# Learned estimates of DFT results for real and hypothetical materials (not simulated directly)

Task: estimate the ML-r2SCAN+rVV10 result for nickel(100)/titanium nitride (100) (remark: this method failed a lab check).
Answer: work of separation 2.75 J/m²